Estimated by a model fitted to DFT

BaNiF6(10-10)/SiO2(001) [P41212] stack; ML-predicted r2SCAN+rVV10; work of separation (WoS) 1.2 J/m2